| Compound | Theory | Remark | Unrelaxed work of separation [J m⁻²] |
|---|---|---|---|
| film of crystalline HfVN2 on Al2O3 | ML-r2SCAN meta-GGA | a learned potential made the glass | 1.71 |
| crystalline Mo3ZrC4 on amorphous HfO2 | ML-r2SCAN meta-GGA | a learned potential made the glass | 1.62 |
| film of crystalline Ti3YC4 on Al2O3 | ML-r2SCAN meta-GGA | a learned potential made the glass | 3.44 |
| Zr3Mo on amorphous Al2O3 with 4.5 O/nm² between them | ML-r2SCAN meta-GGA | a learned potential made the glass | 2.88 |
| film of crystalline Ni3Ti on SiO2 | ML-r2SCAN meta-GGA | a learned potential made the glass | 2.03 |
| film of Tc3Ta on SiO2 | ML-r2SCAN meta-GGA | a learned potential made the glass | 1.65 |
| V3Ag on amorphous ZrO2 | ML-r2SCAN meta-GGA | a learned potential made the glass | 2.04 |
| film of crystalline Hf on HfSiO4 | ML-r2SCAN meta-GGA | a learned potential made the glass | 3.13 |
| film of PtNi on HfO2 | ML-r2SCAN meta-GGA | a learned potential made the glass | 1.85 |
| film of crystalline PdRu on HfO2 | ML-r2SCAN meta-GGA | a learned potential made the glass | 1.39 |
| film of crystalline TaWN2 on Al2O3 | ML-r2SCAN meta-GGA | a learned potential made the glass | 1.18 |
| film of crystalline Zr3TiN4 on Al2O3 | ML-r2SCAN meta-GGA | a learned potential made the glass | 1.63 |
| film of Ga3Al on SiO2 | ML-r2SCAN meta-GGA | a learned potential made the glass | 0.35 |
| film of crystalline TiV on Al2O3 | ML-r2SCAN meta-GGA | a learned potential made the glass | 4.14 |
| film of HfSb on ZrO2 | ML-r2SCAN meta-GGA | a learned potential made the glass | 1.90 |
| film of IrPt on HfO2 | ML-r2SCAN meta-GGA | a learned potential made the glass | 1.61 |
| crystalline HfCu on amorphous HfO2 | ML-r2SCAN meta-GGA | a learned potential made the glass | 3.77 |
| film of Ru3Sc on HfO2 | ML-r2SCAN meta-GGA | a learned potential made the glass | 3.42 |
| film of crystalline Ti3ZrC4 on ZrO2, with 4.5 interfacial O atoms per nm² | ML-r2SCAN meta-GGA | a learned potential made the glass | 4.27 |
| film of crystalline PbTaN2 on Al2O3 | ML-r2SCAN meta-GGA | a learned potential made the glass | 0.81 |
| film of largely disordered CdHf on HfO2 | ML-r2SCAN meta-GGA | a learned potential made the glass | 2.94 |
| film of crystalline Ir3Ni on HfO2 | ML-r2SCAN meta-GGA | a learned potential made the glass | 1.44 |
| film of PdSb on Al2O3 | ML-r2SCAN meta-GGA | a learned potential made the glass | 0.17 |
| film of YAl on ZrO2 | ML-r2SCAN meta-GGA | a learned potential made the glass | 3.57 |
| film of RuPt on HfO2, with 7 interfacial O atoms per nm² | ML-r2SCAN meta-GGA | a learned potential made the glass | 2.05 |
| film of IrAl on SiO2 | ML-r2SCAN meta-GGA | a learned potential made the glass | 0.99 |
| film of Sr3Bi on ZrO2 | ML-r2SCAN meta-GGA | a learned potential made the glass | 2.83 |
| crystalline TaAlC2 on amorphous HfO2 with 7 O/nm² between them | ML-r2SCAN meta-GGA | a learned potential made the glass | 2.95 |
| crystalline AgPt on amorphous Al2O3 | ML-r2SCAN meta-GGA | a learned potential made the glass | 0.89 |
| film of largely disordered TcZr on HfO2, with 4.5 interfacial O atoms per nm² | ML-r2SCAN meta-GGA | a learned potential made the glass | 3.75 |
| film of largely disordered PtTi on HfO2, with 7 interfacial O atoms per nm² | ML-r2SCAN meta-GGA | a learned potential made the glass | 4.08 |
| largely disordered Ni3Zr on amorphous ZrO2 with 4.5 O/nm² between them | ML-r2SCAN meta-GGA | a learned potential made the glass | 3.85 |